Machine-learning estimates, not calculations

According to surrogate r2SCAN+rVV10, Fm-3m Cu(111) on I4/mmm TiAl3(001) has a work of separation of 3.48 J m-2.
According to surrogate r2SCAN+rVV10, monoclinic AlNbO4 (001) covered by tetragonal Ba2ZrO4 (001) has a work of separation of 0.73 J m-2.
At the surrogate r2SCAN+rVV10 level, cubic TaN (100) covered by hexagonal SrPd5 (10-10) shows a work of separation of 3.1 J m-2.
According to surrogate r2SCAN+rVV10, P-3m1 MgBe2N2(0001) on C2/m MgV2O6(10-1) has a work of separation of 0.74 J m-2.
At the surrogate r2SCAN+rVV10 level, trigonal ZrSe2 (0001) covered by C40 NbGe2 (0001) (remark: this method failed a lab check: work of separation) shows a work of separation of 0.81 J m-2.
According to surrogate r2SCAN+rVV10, orthorhombic CoB (210) covered by hexagonal Sc5Ge3 (10-10) has a work of separation of 3.51 J m-2.
At the surrogate r2SCAN+rVV10 level, tetragonal InPS4 (100) covered by CsCl-type NdHg (111) (remark: this method failed a lab check: work of separation) shows a work of separation of 2.46 J m-2.
According to surrogate r2SCAN+rVV10, cubic MgAl2O4 (100) covered by fcc Th (100) (remark: this method failed a lab check: work of separation) has a work of separation of 2.17 J m-2.
According to surrogate r2SCAN+rVV10, tetragonal Sr2ZnN2 (110) covered by monoclinic MgWO4 (010) has a work of separation of 0.88 J m-2.
According to surrogate r2SCAN+rVV10, P21/c Pd7Se2(001) on Pm-3m BaNbO3(100) has a work of separation of 1.68 J m-2.
At the surrogate r2SCAN+rVV10 level, rhombohedral Ca2AsI (10-11) covered by orthorhombic SrSn (010) (remark: this method failed a lab check: work of separation) shows a work of separation of 0.44 J m-2.
According to surrogate r2SCAN+rVV10, fcc Ni (111) covered by tetragonal Pd4Se (100) has a work of separation of 3.45 J m-2.
According to surrogate r2SCAN+rVV10, F-43m GaP(110) on P2/c GdTaO4(001) has a work of separation of 0.7 J m-2.
At the surrogate r2SCAN+rVV10 level, orthorhombic BaCO3 (001) covered by AlB2-type YSi2 (10-11) (remark: this method failed a lab check: work of separation) shows a work of separation of 0.47 J m-2.
According to surrogate r2SCAN+rVV10, Fm-3m Al(111) on Pm-3m YZn(100) has a work of separation of 2.39 J m-2.
At the surrogate r2SCAN+rVV10 level, Pm-3m YbIn(110) on Pm-3m YbHg(100) shows a work of separation of 1.92 J m-2.